# Learned estimates of DFT results for materials that may not exist (not first-principles results)

[ML-DFT-r2SCAN] BaMo2S4(PS4)2 (space group P21/c): strongest infrared line = 515 cm-1
[ML-DFT-r2SCAN] Li3SbSe4 (space group P-43n): strongest infrared line = 289 cm-1
[ML-DFT-r2SCAN] Na10SbPO9 (space group I-42m): strongest infrared line = 840 cm-1
[ML-r2SCAN+rVV10 and r2SCAN] CsHgCl3 (space group P3121): strongest infrared line = 216 cm-1
[ML-DFT-r2SCAN] NaNiRuO6 (space group P312): strongest infrared line = 569 cm-1
[ML-DFT-r2SCAN] Sr2TaN3 (space group Cmc21): strongest infrared line = 673 cm-1
[ML-DFT-r2SCAN] Sr2In2Se5 (space group Ima2): strongest infrared line = 147 cm-1
[ML-DFT-r2SCAN] Na3Li3Ta10S3O25 (space group R-3): strongest infrared line = 465 cm-1
[ML-DFT-r2SCAN] Li4Al3Si3O12F (space group P-43n): strongest infrared line = 970 cm-1
[ML-r2SCAN+rVV10 and r2SCAN] YAs3S6 (space group P21/m): strongest infrared line = 174 cm-1
[ML-DFT-r2SCAN] LiMoO2(PO4) (space group P-1): strongest infrared line = 932 cm-1
[ML-DFT-r2SCAN] Ag3AsS4 (silver thioarsenate) (space group Pmn21): strongest infrared line = 360 cm-1
[ML-DFT-r2SCAN] Na3PO4 (trisodium phosphate) (space group P213): strongest infrared line = 1079 cm-1
[ML-DFT-r2SCAN] CsLi2Ga2(BO3)3 (space group P2/c): strongest infrared line = 1289 cm-1
[ML-r2SCAN+rVV10 and r2SCAN] RbTlThCl6 (space group C2221): strongest infrared line = 228 cm-1
[ML-DFT-r2SCAN] cubic magnesium phosphide: strongest infrared line = 326 cm-1
[ML-DFT-r2SCAN] LaSeF (space group Pnma): strongest infrared line = 204 cm-1
[ML-DFT-r2SCAN] ZnSi3ON4 (space group Cc): strongest infrared line = 905 cm-1
[ML-r2SCAN+rVV10 and HSE06] GdSeI (space group Pmmn): strongest infrared line = 144 cm-1
[ML-r2SCAN+rVV10 and r2SCAN] P2Te2S (space group P-1): strongest infrared line = 398 cm-1
[ML-PBEsol+U] Ag3IrF7 (space group Cm): strongest infrared line = 544 cm-1
[ML-DFT-r2SCAN] RbNaLiSc2B3O9 (space group P-1): strongest infrared line = 1248 cm-1
[ML-r2SCAN+rVV10 and r2SCAN] K2TiSe3 (space group C2/m): strongest infrared line = 241 cm-1
[ML-r2SCAN+U and HSE06] MgGaCrO4 (space group Imma): strongest infrared line = 453 cm-1
[ML-r2SCAN and HSE06] SnGa2SeS3 (space group P1): strongest infrared line = 296 cm-1
[ML-DFT-r2SCAN] CsTi2(AsO4)3 (space group R-3c): strongest infrared line = 760 cm-1
[ML-r2SCAN+U and HSE06] YGeMoO6 (space group P42nm): strongest infrared line = 382 cm-1
[ML-r2SCAN+rVV10 and r2SCAN] RbSrI3 (space group P63/mmc): strongest infrared line = 129 cm-1
[ML-r2SCAN+U and HSE06] HfInSnP3O12 (space group P-1): strongest infrared line = 1010 cm-1
[ML-DFT-r2SCAN] Lu3CaBiO6 (space group R-3): strongest infrared line = 290 cm-1
[ML-r2SCAN+rVV10 and r2SCAN] K2Ba2Te3 (space group R-3m): strongest infrared line = 103 cm-1
[ML-r2SCAN+rVV10 and r2SCAN] In2Sn14Te5S11 (space group P-1): strongest infrared line = 142 cm-1